ML estimates for materials that may not exist (not first-principles results)

At the ML-r2SCAN meta-GGA level, a dilute P impurity in Cu (copper) (P6/mmm) shows a heat of solution from its element of 0.1 eV.

At the ML model of a dielectric-dependent hybrid with spin–orbit coupling level, β-Al0.75Ga1.25O3/β-In0.5Ga1.5O3 on β-In0.25Ga1.75O3(010) (remark: this method failed a lab check) shows an electron barrier from the first layer into the second of -1.1 eV.

According to ML-r2SCAN meta-GGA, the (102) surface plane of sodium vanadium nitride NaVN$_{2}$ (P$\bar{4}$) has a surface energy of 1.4 J/m2.

According to ML-r2SCAN+rVV10, intermetallic In$_{6}$SnBi$_{4}$ (P$\bar{6}$m2) has an estimated band gap of 0.0 eV.

At the ML-r2SCAN+rVV10 level, Ta3Ru8Al3Ag2 (Pm) shows a shear modulus of 106 GPa.

At the ML-r2SCAN meta-GGA level, amorphous Si46Al32Zr14Ca8 oxynitride with 40% N (remark: a learned potential made the glass) shows a static dielectric constant of 10.

According to ML-r2SCAN+rVV10, K(110) on top of rock salt-type TaN(001) (remark: this method failed a lab check) has a work of separation of 0.6 J/m².

At the ML-HSE06 hybrid DFT level, the (100) surface plane of thulium cobalt oxide Tm$_{5}$Co$_{2}$O$_{12}$ (C2/m) (from the bulk band edges) (remark: 4f levels left out) shows an ionization energy of 5.0 eV.

According to ML-r2SCAN+rVV10 with HSE06 band edges, a P atom occupying a Ge lattice site in Be$_{2}$SnGeAs$_{4}$ (Pnnm) (remark: further charges may be stable) has a transition level above valence band (+1/0) of 0.8 eV.

According to ML-r2SCAN meta-GGA, the neutral C vacancy in iron vanadium carbide FeV$_{2}$C$_{3}$ (Immm) (C-rich growth conditions) has a formation energy of -0.5 eV.

According to ML-HSE06 with spin–orbit coupling, the junction between In$_{0.75}$Al$_{0.25}$As$_{0.5625}$P$_{0.4375}$ and AlAsSb (Sb content 43.75%), coherently strained to (001)-oriented InP (remark: this method failed a lab check) has an electron barrier from the first layer into the second of 0.5 eV.

At the ML-r2SCAN+rVV10 level, CsTaSeS$_{2}$ (Cmc2$_{1}$) shows an estimated band gap of 0.6 eV.

According to ML-r2SCAN+rVV10, Pb$_{4}$STe$_{3}$ (Pm$\bar{3}$m) (remark: without LO-TO splitting) has a highest zone-center phonon frequency of 130 cm-1.

According to ML-r2SCAN+rVV10, C$_{24}$H$_{16}$Cd$_{2}$N$_{18}$ (P$\bar{1}$) has a hole mass of 10 m_e.

According to ML-r2SCAN+rVV10, the FeSi-type PdGa(100)/rhombohedral Pt$_{3}$Te$_{4}$(0001) interface (remark: this method failed a lab check) has a work of separation of 1.1 J/m².

At the ML-r2SCAN+rVV10 level, Pb(NH)I·4H$_{2}$O (P$\bar{1}$) shows a hole mass of 2.9 m_e.